Surrogate-model predictions

According to ML-predicted r²SCAN+rVV10, orthorhombic PtO2(010) on rhombohedral KErTe2(10-14) has a work of separation of 1.8 J/m². At the ML-predicted r²SCAN+rVV10 level, I4/mmm Gd2BiO2(101) on Fdd2 Y3Ge5(010) shows a work of separation of 1.3 J/m². At the ML-predicted r²SCAN+rVV10 level, cubic TaN(100) on rhombohedral GeSb2Te4(0001) (remark: this method failed a lab check: work of separation) shows a work of separation of 0.9 J/m². According to ML-predicted r²SCAN+rVV10, P4132 Nb3Al2C(100) on P21/c TaON(100) (remark: this method failed a lab check: work of separation) has a work of separation of 2.5 J/m². According to ML-predicted r²SCAN+rVV10, rhombohedral GeTe(11-20) on orthorhombic Rh2S3(010) has a work of separation of 1.1 J/m². At the ML-predicted r²SCAN+rVV10 level, I-4 Ni3P(100) on Fd-3m HfMo2(110) shows a work of separation of 4.7 J/m². At the ML-predicted r²SCAN+rVV10 level, monoclinic Pt5Se4(001) on hexagonal GaS(0001) (remark: this method failed a lab check: work of separation) shows a work of separation of 0.3 J/m². According to ML-predicted r²SCAN+rVV10, rhombohedral Ti5Al2C3(0001) on rhombohedral MgB9N(0001) (remark: this method failed a lab check: work of separation) has a work of separation of 3.5 J/m². According to ML-predicted r²SCAN+rVV10, cubic NaH(100) on tetragonal BaTe2(112) has a work of separation of 0.4 J/m². At the ML-predicted r²SCAN+rVV10 level, Ibam Ti6Ge5(110) on P4/mbm Hf3Si2(100) shows a work of separation of 3.2 J/m². According to ML-predicted r²SCAN+rVV10, hexagonal Tc(0001) on tetragonal WSi2(110) has a work of separation of 5.2 J/m². At the ML-predicted r²SCAN+rVV10 level, tetragonal CoPt(100) on hexagonal Pd2Si(10-10) shows a work of separation of 3.8 J/m².